These calculated values have been blurred a little, so none is exact.

For the Eb for Ge_Al^+ + O_i^0 ⇌ (Ge_Al–O_i)^+ (energy cost of separating the pair) of interstitial O paired with a Ge substitutional on Al in alpha-Al2O3 (No. 167), approximate r2SCAN yields about 0.0 eV.
For a system consisting of Ga on Al's site next to a vacancy of O in θ-Al2O3 (C2/m) (remark: Ga_Al–v_O(+2) has rearranged away from the named sites), the approximate HSE06 Eb for Ga_Al^0 + Vac_O^2+ ⇌ (Ga_Al–Vac_O)^2+ (energy cost of separating the pair) is -0.40 eV.
According to approximate r2SCAN, the Eb for Ga_Hf^- + Vac_O^0 ⇌ (Ga_Hf–Vac_O)^- (energy cost of separating the pair) for an O vacancy defect paired with a Ga substitutional on Hf in ordered Hf0.5Zr0.5O2 (No. 7, ordered alloy) equals 1.17 eV.
With approximate HSE06, the Eb for Cl_S^0 + H_i^- ⇌ (Cl_S–H_i)^- (energy cost of separating the pair) for H at an interstitial site paired with a Cl substitutional on S in 2H-WS2 (No. 194) is about 0.80 eV.
